These calculated values have been blurred a little, so none is exact

formula	case	method	migration energy (along [0 0 1]) [eV]
HfO2	Ti in interstitial configuration in charge state +4, polar orthorhombic	approximate r2SCAN	2.89